ML-r2SCAN+SOC gives Ac7Nb3W4O30 in P-1 a valence spin splitting of 0.00 meV.